Estimated by a model fitted to DFT

When Bi on Ge's site next to interstitial N in diamond-cubic Ge (Fd-3m) is calculated with ML-estimated HSE06 hybrid DFT, the binding energy (positive if they attract) (Bi_Ge(+1) + N_i(0) → Bi_Ge–N_i(+1)) is 0.35 eV.
When an interstitial Li atom complexed with As at a substitutional site in cubic diamond (C) is calculated with ML-estimated HSE06 hybrid DFT (remark: shallow levels aren't counted), the transition level above valence band (+1/0) is 2.81 eV.